Machine-learning estimates, not calculations

According to estimated HSE06, a gallium atom occupying a phosphorus lattice site neighboring an oxygen atom occupying a phosphorus lattice site in cubic InP (space group F-43m, no. 216) (remark: shallow levels aren't counted) has an E$_{c}$ − ε(0/1−) of 0.49 eV. According to ML-estimated r2SCAN, vacancy-assisted diffusion of substitutional oxygen on ruthenium sites in Ru (space group P6$_{3}$/mmc, no. 194) (hcp) has a migration barrier of 1.63 eV. According to estimated HSE06, a silicon atom occupying an oxygen lattice site neighboring an oxygen monovacancy in monoclinic HfO$_{2}$ has a binding energy E$_{b}$ ((Si$_{\mathrm{O}}$-V$_{\mathrm{O}}$) (q = -1) from Si$_{\mathrm{O}}$ (q = -2) + V$_{\mathrm{O}}$ (q = +1), energy released on pairing) of 1.66 eV. At the ML-HSE06 level, an oxygen monovacancy neighboring a sodium interstitial in sinoite (Si$_{2}$N$_{2}$O) shows a binding energy E$_{b}$ ((V$_{\mathrm{O}}$-Na$_{\mathrm{i}}$) (q = -1) from V$_{\mathrm{O}}$ (q = 0) + Na$_{\mathrm{i}}$ (q = -1), energy released on pairing) of 2.26 eV. At the surrogate HSE06 level, a beryllium atom occupying a tin lattice site neighboring a tungsten atom occupying a tin lattice site in α-SnO (remark: shallow levels aren't counted) shows an ε(2+/0) − E$_{v}$ of 0.1 eV. According to estimated HSE06, a chlorine atom occupying an oxygen lattice site neighboring a niobium atom occupying a zirconium lattice site in baddeleyite (ZrO$_{2}$) has a binding energy E$_{b}$ ((Cl$_{\mathrm{O}}$-Nb$_{\mathrm{Zr}}$) (q = +1) from Cl$_{\mathrm{O}}$ (q = +1) + Nb$_{\mathrm{Zr}}$ (q = 0), energy released on pairing) of 0.29 eV. According to surrogate r2SCAN, migration of the beryllium interstitial in WS$_{2}$ (space group P6$_{3}$/mmc, no. 194) (bulk 2H, doubly positive) has a migration barrier of 0.62 eV. At the ML-estimated HSE06 level, a gallium atom occupying a silicon lattice site neighboring a strontium atom occupying a silicon lattice site in α-quartz SiO$_{2}$ (space group P3$_{2}$21, no. 154) shows a binding energy E$_{b}$ ((Ga$_{\mathrm{Si}}$-Sr$_{\mathrm{Si}}$) (q = -1) from Ga$_{\mathrm{Si}}$ (q = -1) + Sr$_{\mathrm{Si}}$ (q = 0), energy released on pairing) of 1.08 eV. At the surrogate HSE06 level, a carbon atom occupying a nitrogen lattice site neighboring a titanium atom occupying a gallium lattice site in alpha-GaN shows a binding energy E$_{b}$ ((C$_{\mathrm{N}}$-Ti$_{\mathrm{Ga}}$) (q = 0) from C$_{\mathrm{N}}$ (q = -1) + Ti$_{\mathrm{Ga}}$ (q = +1), energy released on pairing) of 0.75 eV. According to ML-estimated HSE06, Ta on Mo's site next to W on Mo's site in 2H-MoS2 (space group P63/mmc) has a binding energy E$_{b}$ (neutral pair from neutral constituents, energy released on pairing) of -0.13 eV. At the ML-estimated HSE06 level, Hf on Ti's site next to interstitial Ni in anatase TiO2 (space group I41/amd) shows a binding energy E$_{b}$ ((Hf$_{\mathrm{Ti}}$-Ni$_{\mathrm{i}}$) (q = 0) from Hf$_{\mathrm{Ti}}$ (q = 0) + Ni$_{\mathrm{i}}$ (q = 0), energy released on pairing) of 0.01 eV. According to ML-predicted r2SCAN, Ta migration by the interstitial mechanism in GaAs (space group F-43m) (zinc-blende, charge +3) has a migration barrier of 1.65 eV. At the ML-HSE06 level, an iron atom occupying an indium lattice site neighboring a strontium atom occupying a zinc lattice site in ZnGaInO$_{4}$ (space group P2/m, no. 10) (modeled as an ordered alloy) shows a binding energy E$_{b}$ ((Fe$_{\mathrm{In}}$-Sr$_{\mathrm{Zn}}$) (q = +1) from Fe$_{\mathrm{In}}$ (q = +1) + Sr$_{\mathrm{Zn}}$ (q = 0), energy released on pairing) of 0.31 eV. According to surrogate HSE06, carbon on the silicon site neighboring a titanium atom occupying a silicon lattice site in 4H-SiC (space group P6$_{3}$mc, no. 186) has a binding energy E$_{b}$ ((C$_{\mathrm{Si}}$-Ti$_{\mathrm{Si}}$) (q = -1) from C$_{\mathrm{Si}}$ (q = 0) + Ti$_{\mathrm{Si}}$ (q = -1), energy released on pairing) of 0.26 eV. According to estimated r2SCAN, migration of the nitrogen interstitial in TiSrO$_{3}$ (space group I4/mcm, no. 140) (tetragonal, singly positive) has a migration barrier of 1.14 eV. According to ML-estimated HSE06, a boron atom occupying a lanthanum lattice site neighboring a native oxygen interstitial in hexagonal La$_{2}$O$_{3}$ (space group P-3m1, no. 164) has a binding energy E$_{b}$ ((B$_{\mathrm{La}}$-O$_{\mathrm{i}}$) (q = +3) from B$_{\mathrm{La}}$ (q = +1) + O$_{\mathrm{i}}$ (q = +2), energy released on pairing) of 0.32 eV.